Surrogate-model predictions

Compound & Symmetry & System & Method & Remark & Result \\
\hline
bulk 2H-WS2 & - & interstitial chromium diffusion, 3+ charge state & surrogate r2SCAN & - & migration barrier 1.36 eV \\
monoclinic ZrO2 & - & interstitial beryllium neighboring an oxygen vacancy (Be_i–V_O) & surrogate HSE06 & - & binding energy Eb (isolated defects minus complex) for neutral pair from neutral constituents 1.04 eV \\
diamond cubic Si & Fd-3m & interstitial Cr next to interstitial vanadium (V, which isn't a vacancy) & surrogate HSE06 & - & binding energy Eb (isolated defects minus complex) for (Cr_i–vanadium_i)[2+] formed from Cr_i[+] + vanadium_i[+] 0.33 eV \\
monoclinic HfO2 & - & interstitial nitrogen neighboring interstitial copper (N_i–Cu_i) & estimated HSE06 & - & binding energy Eb (isolated defects minus complex) for (Cu_i–N_i)[3+] formed from Cu_i[2+] + N_i[+] -0.03 eV \\
wurtzite AlN & P63mc & B on Al's site next to Mn on Al's site & ML-HSE06 & - & binding energy Eb (isolated defects minus complex) for (B_Al–Mn_Al)[+] formed from B_Al[0] + Mn_Al[+] 0.33 eV \\
α-quartz SiO2 & P3221 & interstitial copper neighboring a calcium dopant on a silicon site (Cu_i–Ca_Si) & ML-HSE06 & shallow levels aren't counted & (-/0) acceptor level above the valence band 2.84 eV \\
Cu2O & Pn-3m & Ag on Cu's site next to Mg on Cu's site & ML-HSE06 & - & binding energy Eb (isolated defects minus complex) for neutral pair from neutral constituents 0.2 eV \\
wurtzite GaN & P63mc & tungsten dopant on a gallium site neighboring a magnesium dopant on a gallium site (WGa–MgGa) & ML-predicted HSE06 & - & binding energy Eb (isolated defects minus complex) for (Mg_Ga–W_Ga)[2+] formed from Mg_Ga[-] + W_Ga[3+] 1.36 eV \\